Estimates for ideal, clean interfaces

crystal  theory  ideal work of separation [J/m^2]
Sc2O3(110) [Ia-3] on AlF3(11-20) [R-3c]  estimated r²SCAN+rVV10  1.63
Nb3Pt(111) [Pm-3n] on Nb2AlC(0001) [P63/mmc]  estimated r²SCAN+rVV10  4.4